At the ML-DFT-r2SCAN level, TaCo9Al2 in P4/mmm shows a mean imaginary dielectric constant ε₂ due to interband transitions at wavelengths of 800 to 2500 nm of 43.6.
At the ML-DFT-r2SCAN level, Cu1 La2 Zn3 in Fmmm, No. 69 shows an unscreened Drude plasma frequency ħω_p of 3.90 eV.